Surrogate-model predictions

ML-estimated HSE06 predicts that interstitial iron next to interstitial lithium in monoclinic HfO2 (P21/c) (remark: shallow levels aren't counted) has a transition level above valence band (+3/+2) of 2.21 eV.